Estimates, from a fitted model

# ML-estimated formation energy [eV per atom]
Rb2S4C2: -0.57
Ca3In2N4: -0.73
NaH₃F₄: -2.04
SrH₄Br₂O₂: -1.55
H₆BCN₃Cl₄: -0.56
MgAs2: -0.41
Ga₃Cu₅ [Cmmm]: -0.09
ScMgNi₄: -0.39
TlPt: -0.19
Na₄Sr₂EuF₁₀: -3.60
Hf5Si3: -0.85
CsTaMnTe5: -0.60
YRu₂: -0.26
Ce2TiN3 [Immm]: -1.82
MgZn: -0.12
GaPd₃: -0.51
Cu0.92Co2.03Hg0.04S4: -0.50
Hf₇Cu₂Te₁₆: -0.80
SrBr₂O₆: -0.82
W₃Au₅: 0.19
GaCo2Te: -0.22
SnTe₃: -0.17
HfNb₂: -0.05
BBrO [P2₁/c]: -1.68
GdOs: -0.19
K3NdCd2F10: -3.13
Ca₀.₄₈Nd₁.₅₂CoO₄: -2.92
SmAgF4: -3.23
HfRu2: -0.40
CaNa2: -0.01
CuPb₃: 0.06
K0.15Cs0.85Cl: -2.29